| Crystal | Theory | Remark | Form. energy [eV/atom] |
|---|---|---|---|
| amorphous Ta96Ti4 oxynitride with 16% N | ML-r²SCAN | a learned potential made the glass | -2.46 |
| amorphous Se53Al40Sr7 oxide | ML-r²SCAN | a learned potential made the glass | -2.22 |
| amorphous Si72Ta28 oxide | ML-r²SCAN | a learned potential made the glass | -2.92 |
| amorphous Si38Al34Sc28 oxide | ML-r²SCAN | a learned potential made the glass | -3.19 |
| a-Te-Se-Ga-Sb (25 at.% Se, 16 at.% Ga and 12 at.% Sb, balance Te) | ML-r²SCAN+D3 | a learned potential made the glass | -0.17 |
| amorphous silicon scandium titanium oxide (Si$_{0.51}$Sc$_{0.44}$Ti$_{0.05}$O$_{1.78}$) | ML-r²SCAN | a learned potential made the glass | -3.23 |
| amorphous magnesium silicon strontium titanium oxide (Mg$_{0.43}$Si$_{0.24}$Sr$_{0.24}$Ti$_{0.09}$O$_{1.33}$) | ML-r²SCAN | a learned potential made the glass | -3.06 |
| amorphous Mg43Si36La11Al10 oxide | ML-r²SCAN | a learned potential made the glass | -3.06 |